Estimates for ideal, clean interfaces

tetragonal Y2BiO2(101)/orthorhombic CuSe2(010)
functional: ML-estimated r2SCAN+rVV10
work of separation: 1.3 J/m²

hexagonal close-packed Os(0001)/rhombohedral RhF3(01-12)
functional: ML-estimated r2SCAN+rVV10
remark: this method failed a lab check: work of separation
work of separation: 1.9 J/m²